Surrogate-model predictions

{"compound": "germanium", "system": "As substituting for Ge next to a Zn atom occupying a Ge site", "method": "ML-estimated HSE06", "complex binding energy for total charge -1 [eV]": 0.87}